Estimates, from a fitted model

# ML-estimated Debye temperature θ_D [K]; ML-estimated heat of formation [eV/at.]; ML-estimated thermal conductivity κ [W/(m K)]; ML-estimated incompressibility [GPa]; ML-estimated melting point [kelvins]
LaRb0.873Ni0.097Sb2: 170 -0.9 3.1 33.0 1353
Na3ScP2: 370 -0.8 2.6 36.7 1198
NaGa9Co2: 320 -0.23 25 80 867
Bi0.09Pb1.91Pd: 160 -0.26 15 74 758
Ni2EuSi2: 330 -0.70 20 106 1640
S3Sb8: 210 -0.15 1.1 41.2 835
CsKLa2Se4: 200 -2.0 1.5 33.3 1567
CuPd2S3.8Te0.2: 260 -0.33 2.7 87 1023
Rb2Ru3As3: 200 -0.43 6.8 37.8 1337
Hf17ScN16: 440 -1.9 42 262 3497
Y12Nb2AlN11: 490 -1.6 9 148 2360
Cd0.3384Fe0.0216Ir0.58Se2: 220 -0.40 3.9 69 1237
SrZn0.85Fe0.15V2O7: 380 -2.5 1.8 69 1294
SrGe4: 270 -0.30 9 56 932
CuGa3Ho: 320 -0.50 32 89 1168
Dy0.06Nd0.94Sc0.9Sb: 250 -1.0 5.1 68 2023
BaAl9B2: 480 -0.18 23 76 1362
TiGeIr2: 260 -0.68 6.3 238 1953
YRu2: 260 -0.26 14 174 2009
BaCa3La2Sb2O12: 450 -3.0 2.0 127 2169
Ni2CdAs2: 250 -0.27 21 97 1117
Tm2FeGe2: 300 -0.74 1.9 100 1696
K2Ni3P3: 280 -0.55 18 44.8 1207
NaFeP: 380 -0.54 8 56 1290
Nb1.63Cr1.37: 400 -0.01 45 201 2090
SrGd2ZnO5: 390 -3.2 1.8 128 2049
YW2: 280 0.04 21 171 2573
Zr2Pd3Si4: 430 -0.9 5.8 167 1869
Ca3.5Tb0.5Bi3: 190 -1.0 0.9 41.5 1605
Hf2GaAs3: 340 -0.9 12 113 1733
Zn2Si (#225): 400 -0.05 12 77 982
ScCo3O2: 450 -1.5 12 175 1674